{"formula": "Ru3RhSb4 (110)", "sg": "Im-3m", "xc": "ML-r2SCAN meta-GGA", "WF [eV]": 4.62}
{"formula": "InClBr2", "sg": "C2/m", "xc": "ML-HSE06 hybrid DFT", "estimated band gap [eV]": 3.98}
{"formula": "AlAsSb (25% Sb)/AlAsP (50% P) heterojunction, (110) orientation, at the in-plane lattice constant of In0.3125Al0.25Ga0.4375As", "xc": "ML-HSE06 + SOC", "remark": "this method failed a lab check", "valence band lineup (AlAs0.75Sb0.25 measured from AlAs0.5P0.5) [eV]": 0.43}
{"formula": "Sr11CaSb9", "sg": "Iba2", "xc": "ML-r2SCAN+rVV10", "G [GPa]": 21.0}
{"formula": "CaAl6", "sg": "R-3m", "xc": "ML-r2SCAN meta-GGA", "remark": "without LO-TO splitting", "top zone-centre optical mode [1/cm]": 370}
{"formula": "C12H28N6IrS2", "sg": "P-1", "xc": "ML-HSE06 hybrid DFT", "estimated band gap [eV]": 2.53}
{"formula": "K2PuI4Br2", "sg": "C2/m", "xc": "ML-r2SCAN+U", "ΔEf [eV atom⁻¹]": -1.52}
{"formula": "β-Al0.75In0.5Ga0.75O3/β-(Al0.375Ga0.625)2O3 heterojunction, (010) orientation, at the in-plane lattice constant of β-Al0.5In0.25Ga1.25O3", "xc": "an ML model of a dielectric-dependent hybrid + SOC", "remark": "this method failed a lab check", "conduction band lineup (β-Al0.75Ga1.25O3 measured from β-Al0.75In0.5Ga0.75O3) [eV]": 0.77}
{"formula": "Y2Hf4Zr3Sc2Zn", "sg": "Imm2", "case": "Zn_Sc + Sc_Zn antisite pair, charge: 0", "xc": "ML-r2SCAN meta-GGA", "formation energy of a pair of neighbouring anti-site defects [eV]": 0.78}
{"formula": "MgPb2O5", "sg": "Cmcm", "xc": "ML-r2SCAN meta-GGA", "remark": "without LO-TO splitting", "top zone-centre optical mode [1/cm]": 643}
{"formula": "BaAg2(112) on top of ZnGa2O4(110), fit 2", "xc": "ML-r2SCAN+rVV10", "remark": "this method failed a lab check", "interfacial work of separation [J/m2]": 1.76}
{"formula": "BiHfIrO6 (0001)", "sg": "P-31c", "xc": "ML-r2SCAN meta-GGA", "WF [eV]": 4.48}
{"formula": "YV2Si2", "sg": "P-3m1", "case": "(10-12) surface", "xc": "ML-r2SCAN meta-GGA", "WF [eV]": 3.82}
{"formula": "Pd(111)–monolayer WSi2N4 interface", "xc": "ML-r2SCAN+rVV10 with HSE06 band edges", "remark": "this method failed a lab check", "n-SBH [eV]": 1.34}
{"formula": "FeTaF6", "sg": "P-1", "xc": "ML-r2SCAN+U and HSE06", "optical dielectric constant": 2.26}
{"formula": "ZrSi2(010) on top of SrSe(100)", "xc": "ML-r2SCAN+rVV10", "remark": "this method failed a lab check", "interfacial work of separation [J/m2]": 0.91}
{"formula": "ZrGa6Bi3O15", "sg": "P-1", "xc": "ML-GW (G0W0 from r2SCAN)", "estimated band gap [eV]": 1.49}
{"formula": "B14H16I2O8Zn (120)", "sg": "P-1", "case": "from the bulk band edges", "xc": "ML-r2SCAN+rVV10", "VBM depth below vacuum [eV]": 6.30}
{"formula": "RbSnAs", "sg": "P63mc", "xc": "ML-evGW0", "estimated band gap [eV]": 1.11}
{"formula": "amorphous As90Al10 oxide", "xc": "an ML model of a learned potential", "dens. [g cm⁻³]": 3.43}
{"formula": "Sn(100)–Y2O3(110) interface", "xc": "ML-r2SCAN+rVV10 with HSE06 band edges", "n-SBH [eV]": 2.09}
{"formula": "Ge0.34Te0.42S0.24 glass", "xc": "ML-r2SCAN+rVV10", "remark": "a learned potential made the glass", "energy of formation ΔEf [eV atom⁻¹]": -0.06}
{"formula": "LaZn2Ni9", "sg": "R-3m", "case": "Ni_i migration, path: the easiest", "xc": "ML-r2SCAN on a learned potential's paths", "Em [eV]": 0.61}
{"formula": "Ga0.8Sr0.2O1.02N0.25 deposited on InP", "xc": "ML-r2SCAN with hybrid band edges", "remark": "a learned potential made the glass; this method failed a lab check", "electron tunneling barrier [eV]": 0.94}
{"formula": "In0.5625Ga0.4375As/In0.8125Al0.1875As0.5P0.5 on InP(001)", "xc": "ML-HSE06 + SOC", "remark": "this method failed a lab check", "conduction band lineup (In0.8125Al0.1875As0.5P0.5 measured from In0.5625Ga0.4375As) [eV]": 0.35}
{"formula": "P21/c Bi2O3(11-1) on F-43m GaP(110)", "xc": "ML-r2SCAN+rVV10 with HSE06 band edges", "valence band lineup (Bi2O3 measured from GaP) [eV]": -1.10}
{"formula": "AlGaSb (37.5% Al)/GaAsSb (93.75% Sb) heterojunction, (110) orientation, at the in-plane lattice constant of GaSb", "xc": "ML-HSE06 + SOC", "remark": "this method failed a lab check", "valence band lineup (Al0.375Ga0.625Sb measured from GaAs0.0625Sb0.9375) [eV]": -0.14}
{"formula": "trisodium heptaphosphide", "sg": "P212121", "case": "V_P", "xc": "ML-HSE06 hybrid DFT", "remark": "further charges may be stable", "ε(0/1−) − Ev [eV]": 1.38}
{"formula": "antimony selenide", "sg": "Pnma", "case": "Mo_Sb, in the growth regime where the defect forms most readily", "xc": "ML-r2SCAN+rVV10 with HSE06 band edges", "remark": "further charges may be stable", "formation energy with the Fermi level at midgap [eV]": 1.41}
{"formula": "cadmium orthosilicate", "sg": "P42/nmc", "xc": "ML-r2SCAN meta-GGA", "remark": "without LO-TO splitting", "top zone-centre optical mode [1/cm]": 958}
{"formula": "Rb4Tl2Si2TeO10", "sg": "C2/c", "xc": "ML-r2SCAN meta-GGA", "optical dielectric constant": 3.18}
{"formula": "SrBi2Ta2O9(100)/CsS(011), fit 2", "xc": "ML-r2SCAN+rVV10 with HSE06 band edges", "valence band lineup (SrBi2Ta2O9 measured from CsS) [eV]": -2.70}